Within ML-r²SCAN, a dilute Hf impurity in Ru (ruthenium) (#194) is found to have a heat of solution from its element of -0.52 eV.